Surrogate-model predictions

Pm-3m Cu3Au(111) on F-43m CdTe(111)A by ML-predicted r2SCAN+rVV10 (remark: this method failed a lab check: work of separation) => work of separation 1.05 J/m²
Ag(111) on top of MgWO4(−111) by ML-predicted r2SCAN+rVV10 (remark: this method failed a lab check: a work of adhesion's change between two substrates) => work of separation 0.52 J/m²
film of Al(111) on Co2MnSi(111) by ML-predicted r2SCAN+rVV10 => work of separation 4.07 J/m²
I4/mcm Ta2Ni(211) on P-4m2 InGaAs2(112) [zincblende (110)] by ML-predicted r2SCAN+rVV10 (remark: this method failed a lab check: work of separation) => work of separation 2.71 J/m²